Approximate values from a learned model for materials that may not exist (not calculations)

We ran ML-DFT (r2SCAN) on HfTi$_{2}$Nb$_{4}$Mo (space group C2/m) and found that its ħω_p is 4.38 eV. When amorphous 48.1B$_{2}$O$_{3}$–45BaO–7Al$_{2}$O$_{3}$ (mol%) is calculated with ML-r²SCAN+rVV10 (remark: a learned potential made the glass), the Young's modulus E is 44.2 GPa.